These calculated values have been blurred a little, so none is exact

Calculations on the Zr-on-Al substitution paired with N at a site normally held by O at nearest-neighbour distance in alpha-Al2O3 (R-3c) with approximate HSE06 yield a position of the 0/-1 level above the VBM of 7.16 eV.
With approximate HSE06, we obtain for the Ge_Ga-N_O complex in β-Ga2O3 a transition level above valence band (+1/0) of 1.76 eV.
Calculations on Be substituting for Si and interstitial H side by side in 4H-SiC with approximate HSE06 yield a thermodynamic 0/-1 level above the valence band of 0.56 eV.
With approximate HSE06, we obtain for a carbon atom occupying an oxygen site in m-HfO2 (remark: the host may rearrange around C_O(+6); C_O(+6) may not be converged) a +6/+4 level, VBM-referenced of 1.91 eV.
With approximate HSE06, we obtain for Si on Hf's site next to Si on Hf's site in hafnon (HfSiO4) (remark: Si_Hf–Si_Hf(+4) may not be converged) a location of ε(+4/+3) above the valence band edge of -0.64 eV.
With approximate HSE06, we obtain for substitutional N on the O sublattice in bixbyite Y2O3 an energy of the 0/-1 transition above the valence band top of 2.74 eV.
With approximate HSE06, we obtain for Mg on Hf's site next to W on Hf's site in HfZrO4 (Pc) (an ordered alloy) a thermodynamic charge transition level (+1/0) from the valence band of 1.01 eV.